At the ML-PBEsol with spin–orbit coupling level, Ni₅As₂P₃S₅ (No. 201) shows a resistivity ρ at 300 K of 76 uOhm cm. At the ML-DFT-r2SCAN level, Cr₃TiTe₈ (No. 164) shows a resistivity ρ at 300 K of 81 uOhm cm. At the ML-DFT-r2SCAN level, YSc₃Ir₂ (No. 26) shows a resistivity ρ at 300 K of 128 uOhm cm. According to ML-DFT-r2SCAN, Nb3B (P4/mmm) has a resistivity ρ at 300 K of 23.0 uOhm cm.